YSr2F8 [C2/m] was studied in ML-HSE, where its predicted bandgap energy equals 2.15 eV.
SrSi6N8(010)/magnesium aluminate (100) was studied in ML-r2SCAN+rVV10 (remark: this method failed a lab check), where its work of separation (WoS) equals 3.25 J/m².
Within ML-HSE, glassy SiO2-La2O3 (29.9 mol% La2O3, balance SiO2) (remark: a learned potential made the glass) is found to have a predicted E_g (with band tails) of 5.76 eV.
Within ML-r²SCAN, glassy La36Al31Se24As9 (remark: a learned potential made the glass) is found to have a static dielectric constant ε_0 of 19.8.
Pb3SnHf2Ce2O12 [P2_1/m] was studied in ML-r2SCAN+rVV10, where its predicted bandgap energy equals 0.61 eV.
The (103) surface of Sb4Ge [Imma] was studied in ML-r²SCAN, where its work function Φ equals 4.47 eV.
Within ML-r2SCAN+rVV10, vanadium(110) on top of aluminum nitride (10−10) (wurtzite structure) (remark: this method failed a lab check) is found to have an interfacial cleavage energy of 3.26 J/m².
Within ML-r2SCAN+rVV10, C14H16O4S [P-1] is found to have a ΔH_f of -0.23 eV/atom.